Within ML-r2SCAN, orthorhombic intermetallic Sr$_{2}$Y$_{3}$In$_{25}$Ag$_{30}$ (Pmm2, No. 25) is found to have a cell volume per atom of 21.3 Å³/atom.
triclinic Lu$_{3}$ZrSe$_{5}$ (lutetium zirconium selenide) (P1, No. 1) was studied in ML-r2SCAN, where its cell volume per atom equals 24.0 Å³/atom.
Within ML-r2SCAN+rVV10, Cs3NaSb2Te6 (C2/m) is found to have a cell volume per atom of 39.4 Å³/atom.
Within ML-r2SCAN, tetragonal intermetallic LiZrPd$_{6}$ (P4/mmm, No. 123) is found to have a cell volume per atom of 15.1 Å³/atom.
Within ML-r2SCAN+rVV10, monoclinic C$_{14}$H$_{8}$N$_{2}$ (C2, No. 5) is found to have a cell volume per atom of 9.75 Å³/atom.
Within ML-r2SCAN+rVV10, monoclinic Ge$_{2}$Se$_{15}$Sn$_{3}$W$_{5}$ (P2/m, No. 10) is found to have a cell volume per atom of 23.4 Å³/atom.
Within ML-r2SCAN, rhombohedral Li$_{6}$Si (lithium silicide) (R$\bar{3}$m, No. 166) is found to have a cell volume per atom of 16.3 Å³/atom.
trigonal intermetallic Sc$_{2}$Co$_{6}$Sn (P$\bar{3}$m1, No. 164) was studied in ML-r2SCAN, where its cell volume per atom equals 14.4 Å³/atom.
monoclinic Cs$_{6}$Lu$_{4}$Pa$_{3}$Sc$_{2}$Se$_{18}$ (P2$_{1}$, No. 4) was studied in ML-r2SCAN+rVV10, where its cell volume per atom equals 31.7 Å³/atom.
Within ML-r2SCAN+U, triclinic Cu$_{3}$Nb$_{7}$O$_{19}$ (copper niobium oxide) (P$\bar{1}$, No. 2) is found to have a cell volume per atom of 11.9 Å³/atom.
Within ML-r2SCAN, monoclinic SO$_{3}$ (sulfur(VI) oxide) (C2, No. 5) is found to have a cell volume per atom of 14.3 Å³/atom.
orthorhombic OTe (Cmcm, No. 63) was studied in ML-rev-vdW-DF2, where its cell volume per atom equals 19.1 Å³/atom.
Within ML-r2SCAN+rVV10, cubic ordered Al$_{0.75}$Ga$_{0.25}$Se (Pm$\bar{3}$m, No. 221) is found to have a cell volume per atom of 20.1 Å³/atom.
rhombohedral intermetallic La$_{2}$Au$_{6}$Pd$_{3}$ (R$\bar{3}$c, No. 167) was studied in ML-r2SCAN, where its cell volume per atom equals 20.1 Å³/atom.
trigonal AlCHf$_{3}$N (P$\bar{3}$m1, No. 164) was studied in ML-r2SCAN, where its cell volume per atom equals 14.7 Å³/atom.
tetragonal intermetallic ScPt$_{2}$Cu (P4/mmm, No. 123) was studied in ML-r2SCAN, where its cell volume per atom equals 15.1 Å³/atom.